{"formula": "rhombohedral Sr3Y2Al2Cr3P10Ir5", "sg": "R32", "xc": "ML-r²SCAN", "shear modulus [GPa]": 66}
{"formula": "Pb(111) on Zr-terminated orthorhombic perovskite-type SrZrO3(101)", "xc": "ML-r2SCAN+rVV10 with HSE06 band edges", "electron barrier [eV]": 1.98}
{"formula": "orthorhombic OsAsP", "sg": "Pmn2_1", "case": "(110) surface, from the bulk band edges", "xc": "ML-r²SCAN", "ionization potential [eV]": 5.44}
{"formula": "orthorhombic Co2NiSi", "sg": "Pnma", "case": "(010) surface", "xc": "ML-r²SCAN", "work function [eV]": 4.70}
{"formula": "K2CdZrSe4", "sg": "P2/m", "case": "(111) surface, from the bulk band edges", "xc": "ML-r²SCAN", "ionization potential [eV]": 4.45}
{"formula": "orthorhombic HoY7O12", "sg": "I2_12_12_1", "case": "(100) surface, from the bulk band edges", "xc": "ML-HSE06", "remark": "4f levels left out", "ionization potential [eV]": 5.78}
{"formula": "hexagonal Zr", "sg": "P6_3/mmc", "case": "dilute limit of Y doping", "xc": "ML-r²SCAN", "heat of solution from its element [eV]": 0.35}
{"formula": "tetragonal CaNiAu", "sg": "I4mm", "case": "(001) surface", "xc": "ML-r²SCAN", "surface energy [J/m²]": 0.84}